These calculated values have been blurred a little, so none is exact.

Next is Al on B's site in h-BN (P63/mmc) (remark: some electrons of Al_B(-2) may be the host's own), where approximate HSE06 puts the metastable double acceptor level (2−/−) below Ec at about 0.2 eV.
Going by approximate HSE06, the metastable transition level (4+/5+) below Ec for a nearest-neighbor C_O–Zr_Hf pair in monoclinic hafnia should be about 4.11 eV.
Entry for a nearest-neighbor O_C–H_i pair in 3C-silicon carbide (F-43m, cubic): approximate HSE06 metastable triple donor level (2+/3+) below Ec = 0.8 eV.
Evaluating the metastable donor level (0/+) below Ec for a nearest-neighbor Na_Zn–V_O pair in wurtzite zinc(II) oxide (P63mc, hexagonal) with approximate HSE06 gives 0.8 eV.
The predicted metastable donor level (0/+) below Ec for a nearest-neighbor Bi_Ge–S_Ge pair in germanium-I (remark: a level of Bi_Ge–S_Ge(0) may be missing), using approximate HSE06, is about 0.37 eV.
If you need the metastable double donor level (+/2+) below Ec for a nearest-neighbor F_O–H_i pair in sinoite (disilicon dinitride oxide), approximate HSE06 gives about 4.30 eV.
If approximate HSE06 is used for a V_Ti center in rutile (titania) (remark: sensitive to the host's soft mode), the resulting metastable triple acceptor level (3−/2−) below Ec is 1.9 eV.
For N on O's site next to Zn on Sn's site in rutile SnO2 (P42/mnm), the metastable double acceptor level (2−/−) below Ec at the approximate HSE06 level of theory is 1.12 eV.
For a nearest-neighbor Ca_La–V_La pair in rhombohedral LAO (remark: Ca_La–v_La(-4) may not be converged), the approximate HSE06 metastable transition level (4−/3−) below Ec is about 4.48 eV.
The approximate HSE06 value of the metastable triple donor level (2+/3+) below Ec for a nearest-neighbor Cl_O–Si_Zr pair in m-zirconium dioxide (remark: the host may rearrange around Cl_O–Si_Zr(+3)) is about 5.2 eV.
For a nearest-neighbor Al_Zr–Mg_Zr pair in baddeleyite (zirconium dioxide) (remark: the host may rearrange around Al_Zr–Mg_Zr(-1)), we find the approximate HSE06 metastable double acceptor level (2−/−) below Ec to be about 2.5 eV.
In the case of Zn on Ga's site next to a vacancy of N in wurtzite GaN (P63mc), the metastable double donor level (+/2+) below Ec from approximate HSE06 is 2.04 eV.
